Machine-learning estimates, not calculations

Task: estimate the ML-HSE06 hybrid DFT result for a Cr–Li defect pair (Cr_{i}–Li_{i}) in alpha-quartz silica (space group P3221).
Answer: pairing energy (positive means attraction) for Cr_{i}⁰ + Li_{i}⁻ ⇌ (Cr_{i}–Li_{i})⁻ 1.15 eV

Task: estimate the estimated HSE06 hybrid DFT result for interstitial C next to interstitial H in β-Ga2O3 (space group C2/m).
Answer: pairing energy (positive means attraction) for C_{i}⁺ + H_{i}⁺ ⇌ (C_{i}–H_{i})²⁺ -0.19 eV

Q: What does surrogate HSE06 hybrid DFT give for P on O's site next to interstitial vanadium (V, which isn't a vacancy) in HfO2 (space group Pca21)?
A: The pairing energy (positive means attraction) for P_{O}⁻ + vanadium_{i}²⁺ ⇌ (P_{O}–vanadium_{i})⁺ is 1.12 eV.

Q: What does ML-predicted HSE06 hybrid DFT give for an In–vacancy defect pair (In_{C}–Vac_{C}) in 4H-silicon carbide?
A: The pairing energy (positive means attraction) for Fermi level in the middle of the gap is 2.9 eV.

Q: What does ML-HSE06 hybrid DFT give for a Ge–Ni defect pair (Ge_{C}–Ni_{i}) in carbon (space group Fd-3m)?
A: The pairing energy (positive means attraction) for Ge_{C}⁰ + Ni_{i}⁻ ⇌ (Ge_{C}–Ni_{i})⁻ is 0.63 eV.

Task: estimate the ML-predicted HSE06 hybrid DFT result for a Ba–Na defect pair (Ba_{Al}–Na_{i}) in aluminum nitride.
Answer: pairing energy (positive means attraction) for Fermi level at the valence band maximum -0.11 eV

Task: estimate the estimated HSE06 hybrid DFT result for a S–O defect pair (S_{O}–O_{i}) in alpha-alumina (space group R-3c).
Answer: pairing energy (positive means attraction) for S_{O}³⁺ + O_{i}⁺ ⇌ (S_{O}–O_{i})⁴⁺ 2.24 eV

Task: estimate the estimated HSE06 hybrid DFT result for Ga on N's site next to interstitial H in wurtzite GaN (space group P63mc).
Answer: pairing energy (positive means attraction) for neutral defects 2.2 eV

Q: What does ML-HSE06 hybrid DFT give for Re on Si's site next to a vacancy of Si in diamond cubic Si (space group Fd-3m)?
A: The pairing energy (positive means attraction) for Re_{Si}²⁺ + Vac_{Si}⁰ ⇌ (Re_{Si}–Vac_{Si})²⁺ is 2.24 eV.